Machine-learning estimates, not calculations

{"compound": "HfO2", "space_group": "Pca21", "system": "N migration by the interstitial mechanism, polar orthorhombic, charge -1", "method": "surrogate DFT (r2SCAN)", "migration barrier [eV]": 0.86}